ML estimates for known or invented materials

VSiRuPt (space group No. 47); ML-r2SCAN; B0 243 GPa
Gd7Sc8VO16 (space group No. 216); ML-r2SCAN; B0 128 GPa
Au8PtGa2 (space group No. 12); ML-r2SCAN; B0 137 GPa
La2Pd6Ge (space group R3); ML-r2SCAN; B0 112 GPa
Si3SbS2 (space group P3m1); ML-r2SCAN+rVV10; B0 34.4 GPa
ThCoC (space group No. 131); ML-r2SCAN; B0 146 GPa
Fr3Yb2H13OsRu (space group Pc); ML-r2SCAN; B0 29.7 GPa
Tl2Bi (space group No. 164); ML-r2SCAN; B0 29.0 GPa
In2SnS (space group No. 122); ML-r2SCAN; B0 43.4 GPa
Sr2NdBiO6 (space group P21/c); ML-r2SCAN; B0 122 GPa
Mg5ZrScGeN7 (space group No. 10); ML-r2SCAN; B0 177 GPa
Rb2(N3)Cl (space group No. 127); ML-r2SCAN+rVV10; B0 24.0 GPa
Zr4CuN2 (space group Cmcm); ML-r2SCAN; B0 182 GPa
Tl5Ni5Sn3Pb3Cl2 (space group No. 193); ML-r2SCAN; B0 41.4 GPa
Mo2Ir4RuRh (space group P21/m); ML-r2SCAN; B0 344 GPa
chalcopyrite BeGeN2; ML-r2SCAN+rVV10; B0 214 GPa
Ti3Pt7Cu4 (space group Cmmm); ML-r2SCAN; B0 221 GPa
ScZr2Rh9 (space group Amm2); ML-r2SCAN; B0 220 GPa
BaCe2In12Se6 (space group No. 164); ML-r2SCAN+rVV10; B0 38.9 GPa
AlZrSb (space group I4/mmm); ML-r2SCAN; B0 94 GPa
ScRuPt6 (space group No. 71); ML-r2SCAN; B0 242 GPa
BiCuTiO4 (space group Aem2); ML-r2SCAN+rVV10; B0 89 GPa
HfMgVAu2O5 (space group No. 10); ML-PBEsol; B0 160 GPa
OsGe3 (space group No. 123); ML-r2SCAN; B0 139 GPa